ML estimates for possibly hypothetical materials (not simulated directly)

glassy Co-Ca-Mo-P (15 at.% Ca, 12 at.% Mo and 11 at.% P, balance Co) was studied in ML-DFT (r2SCAN) (remark: a learned potential made the glass; the modulus is about 15% above a fully relaxed glass's), where its Young's modulus (Y) equals 100 GPa. amorphous Pb57Nb25In18 oxide was studied in ML-r2SCAN+rVV10 (remark: a learned potential made the glass), where its Young's modulus (Y) equals 41 GPa. amorphous Si40Hf35Ni25 oxide was studied in ML-r2SCAN+rVV10 (remark: a learned potential made the glass), where its Young's modulus (Y) equals 96 GPa. amorphous Y59Al41 oxynitride with 42% N was studied in ML-r2SCAN+rVV10 (remark: a learned potential made the glass), where its Young's modulus (Y) equals 125 GPa. Within ML-r2SCAN+rVV10, amorphous Sb42As13Ta45 (remark: a learned potential made the glass) is found to have a Young's modulus (Y) of 76 GPa. Within ML-r2SCAN+rVV10, silicon zirconium lanthanum oxide glass (Si₀.₄₁Zr₀.₃₉La₀.₂O₁.₉) (remark: a learned potential made the glass) is found to have a Young's modulus (Y) of 91 GPa. Within ML-r2SCAN+rVV10, zirconium tantalum aluminum yttrium oxide glass (Zr₀.₆Ta₀.₁₉Al₀.₁₄Y₀.₀₇O₁.₉₉) (remark: a learned potential made the glass) is found to have a Young's modulus (Y) of 130 GPa. Within ML-r2SCAN+rVV10, Te-Ge-Sb-Se glass (17 at.% Ge, 14 at.% Sb and 3 at.% Se, balance Te) (remark: a learned potential made the glass) is found to have a Young's modulus (Y) of 21 GPa. Within ML-r2SCAN+rVV10, amorphous Sn58Si42 oxynitride with 39% N (remark: a learned potential made the glass) is found to have a Young's modulus (Y) of 107 GPa. Within ML-r2SCAN+rVV10, Hf₃₁.₈B₅.₂O₄₆.₇N₁₆.₄ glass (remark: a learned potential made the glass) is found to have a Young's modulus (Y) of 151 GPa. Within ML-DFT (r2SCAN), glassy Co-Fe-P-Ca (19 at.% Fe, 10 at.% P and 9 at.% Ca, balance Co) (remark: a learned potential made the glass; the modulus is about 15% above a fully relaxed glass's) is found to have a Young's modulus (Y) of 118 GPa. Within ML-r2SCAN+rVV10, tin gallium tungsten oxide glass (Sn₀.₇₅Ga₀.₁₉W₀.₀₆O₁.₉₆₅) (remark: a learned potential made the glass) is found to have a Young's modulus (Y) of 124 GPa. amorphous Fe50Hf35Ta15 oxide was studied in ML-r2SCAN+rVV10 (remark: a learned potential made the glass), where its Young's modulus (Y) equals 113 GPa. Al₂₂.₆Si₁₇O₄₅.₃N₁₅.₁ glass was studied in ML-r2SCAN+rVV10 (remark: a learned potential made the glass), where its Young's modulus (Y) equals 150 GPa. amorphous Nb63Cs37 at 2.467 g/cm³ was studied in ML-r2SCAN+rVV10 (remark: a learned potential made the glass), where its Young's modulus (Y) equals 36 GPa. Within ML-r2SCAN+rVV10, amorphous Sn43Zn25In23Cu9 oxide (remark: a learned potential made the glass) is found to have a Young's modulus (Y) of 113 GPa. SiC₇N₂ glass (ρ = 2.321 g/cm³) was studied in ML-r2SCAN+rVV10 (remark: a learned potential made the glass), where its Young's modulus (Y) equals 219 GPa. amorphous B49Ga25Si18Y8 oxide was studied in ML-r2SCAN+rVV10 (remark: a learned potential made the glass), where its Young's modulus (Y) equals 58 GPa. Within ML-r2SCAN+rVV10, Ti-Se-Ge-Si glass (28 at.% Se, 21 at.% Ge and 20 at.% Si, balance Ti) (remark: a learned potential made the glass) is found to have a Young's modulus (Y) of 74 GPa. (Si₀.₉₂Zr₀.₀₈)O₂ glass was studied in ML-r2SCAN+rVV10 (remark: a learned potential made the glass), where its Young's modulus (Y) equals 66 GPa. titanium aluminum niobium oxide glass (Ti₀.₄₄Al₀.₂₉Nb₀.₂₇O₁.₉₉) was studied in ML-r2SCAN+rVV10 (remark: a learned potential made the glass), where its Young's modulus (Y) equals 115 GPa. Within ML-DFT (r2SCAN), amorphous Fe61B27Nb12 (remark: a learned potential made the glass; the modulus is about 15% above a fully relaxed glass's) is found to have a Young's modulus (Y) of 188 GPa. silicon titanium phosphorus zirconium oxide glass (Si₀.₅₅Ti₀.₂₆P₀.₁₂Zr₀.₀₇O₂.₀₆) was studied in ML-r2SCAN+rVV10 (remark: a learned potential made the glass), where its Young's modulus (Y) equals 65 GPa. indium zinc tin aluminum oxide glass (In₀.₅₁Zn₀.₂₃Sn₀.₂₂Al₀.₀₄O₁.₄₉₅) was studied in ML-r2SCAN+rVV10 (remark: a learned potential made the glass), where its Young's modulus (Y) equals 111 GPa. Within ML-r2SCAN+rVV10, aluminum germanium silicon oxide glass (Al₀.₅₅Ge₀.₃₃Si₀.₁₂O₁.₇₂₅) (remark: a learned potential made the glass) is found to have a Young's modulus (Y) of 107 GPa. Cu-Ta-Ti-H glass (18 at.% Ta, 16 at.% Ti and 6 at.% H, balance Cu) was studied in ML-DFT (r2SCAN) (remark: a learned potential made the glass; the modulus is about 15% above a fully relaxed glass's), where its Young's modulus (Y) equals 107 GPa. Within ML-r2SCAN+rVV10, amorphous Si61Fe29Y10 oxynitride with 22% N (remark: a learned potential made the glass) is found to have a Young's modulus (Y) of 102 GPa. Within ML-r2SCAN+rVV10, hafnium titanium magnesium tantalum oxide glass (Hf₀.₄₂Ti₀.₃₅Mg₀.₁₂Ta₀.₁₁O₁.₉₃₅) (remark: a learned potential made the glass) is found to have a Young's modulus (Y) of 130 GPa. Within ML-r2SCAN+rVV10, silicon gallium indium oxide glass (Si₀.₆₉Ga₀.₂In₀.₁₁O₁.₈₄₅) (remark: a learned potential made the glass) is found to have a Young's modulus (Y) of 67 GPa. Si₂₈.₂Ba₁₁.₅O₄₅.₂N₁₅.₁ glass was studied in ML-r2SCAN+rVV10 (remark: a learned potential made the glass), where its Young's modulus (Y) equals 73 GPa. Within ML-r2SCAN+rVV10, amorphous Al84Ti16 oxide (remark: a learned potential made the glass) is found to have a Young's modulus (Y) of 158 GPa. Within ML-r2SCAN+rVV10, amorphous Ge20Sn18Se62 (remark: a learned potential made the glass) is found to have a Young's modulus (Y) of 20 GPa.